Surrogate-model predictions

| crystal | method | remark | work of separation [J/m2] |
|---|---|---|---|
| Fm-3m TiC(100) on Pa-3 MgTe2(100) | surrogate r²SCAN+rVV10 | this method failed a lab check: work of separation | 0.9 |
| tetragonal W₂B (001) covered by tetragonal HfH₂ (101) | surrogate r²SCAN+rVV10 | - | 4.1 |
| orthorhombic ScGe (010) covered by body-centered cubic V (100) | surrogate r²SCAN+rVV10 | - | 2.7 |
| Fm-3m Rh(110) on I4/m Zr5Te4(110) | surrogate r²SCAN+rVV10 | - | 2.9 |
| P63/mmc Os(0001) on R-3c InF3(0001) | surrogate r²SCAN+rVV10 | this method failed a lab check: work of separation | 1.2 |
| cubic LaPb₃ (100) covered by cubic HfW₂ (100) | surrogate r²SCAN+rVV10 | - | 2.8 |
| trigonal SiTe₂ (10-10) covered by hexagonal TaSi₂ (10-10) | surrogate r²SCAN+rVV10 | - | 2.1 |
| thortveitite-type In₂Si₂O₇ (110) covered by B1 LiF (100) | surrogate r²SCAN+rVV10 | - | 0.7 |
| SnSe (100) [Pnma] covered by tetragonal YB₄ (100) | surrogate r²SCAN+rVV10 | this method failed a lab check: work of separation | 1.2 |
| tetragonal Li₂CN₂ (101) covered by β-Ta₂N (11-2-1) | surrogate r²SCAN+rVV10 | this method failed a lab check: work of separation | 0.8 |
| face-centered cubic Rh (111) covered by pyrochlore Bi₂Ir₂O₇ (111) | surrogate r²SCAN+rVV10 | - | 2.8 |
| hexagonal Pr (0001) covered by cubic NiMnSb (111) | surrogate r²SCAN+rVV10 | - | 2.3 |
| Pnma PtSi(101) on Im-3m V(111) | surrogate r²SCAN+rVV10 | - | 4.6 |
| I-4 ZnAl2Se4(001) on Pnma CaSnO3(010) | surrogate r²SCAN+rVV10 | - | 1.6 |
| hexagonal AlN (11-20) covered by monoclinic BiO₂ (100) | surrogate r²SCAN+rVV10 | - | 1.6 |
| orthorhombic ZrGe₂ (010) covered by cubic Yb (100) | surrogate r²SCAN+rVV10 | - | 2.7 |
| P41212 Ti5Si4(001) on Fm-3m Rb2PtCl6(110) | surrogate r²SCAN+rVV10 | this method failed a lab check: work of separation | 1.6 |
| rhombohedral RbLaS₂ (10-14) covered by cubic PbTiO₃ (100) | surrogate r²SCAN+rVV10 | - | 0.8 |
| tetragonal Mo₅Si₃ (101) covered by hexagonal close-packed Os (0001) | surrogate r²SCAN+rVV10 | - | 5.4 |
| orthorhombic ZrGeTe₄ (010) covered by tetragonal MoSi₂ (110) | surrogate r²SCAN+rVV10 | this method failed a lab check: work of separation | 0.8 |
| P-6m2 WC(10-10) on Pnma BeAl2O4(100) | surrogate r²SCAN+rVV10 | this method failed a lab check: work of separation | 1.2 |
| Fd-3m LaRh2(100) on Pm-3m MgPd(111) | surrogate r²SCAN+rVV10 | - | 2.9 |
| Pm-3m SrMg(100) on F-43m AgI(100) | surrogate r²SCAN+rVV10 | this method failed a lab check: work of separation | 1.6 |
| trigonal BaMg₂Bi₂ (10-11) covered by orthorhombic CaH₂ (011) | surrogate r²SCAN+rVV10 | - | 0.9 |
| L12 NbRh₃ (111) covered by L12 VRh₃ (110) | surrogate r²SCAN+rVV10 | - | 4.5 |
| hexagonal NiSb (10-10) covered by cubic FeRh (100) | surrogate r²SCAN+rVV10 | - | 2.8 |
| cubic Ir (100) covered by orthorhombic CrB (111) | surrogate r²SCAN+rVV10 | - | 5.4 |
| monoclinic Cu₆Sn₅ (100) covered by body-centered cubic Li (110) | surrogate r²SCAN+rVV10 | - | 1.9 |
| orthorhombic Y₃Ge₄ (001) covered by hexagonal NiSb (10-10) | surrogate r²SCAN+rVV10 | - | 1.7 |
| hexagonal CaAgAs (10-10) covered by monoclinic InTaO₄ (110) | surrogate r²SCAN+rVV10 | - | 1.5 |
| trigonal SrSb₂O₆ (10-11) covered by CsCl-type VTc (110) | surrogate r²SCAN+rVV10 | this method failed a lab check: work of separation | 2.8 |
| tetragonal CrO₂ (100) covered by orthorhombic Cu₂GeTe₃ (010) | surrogate r²SCAN+rVV10 | - | 0.9 |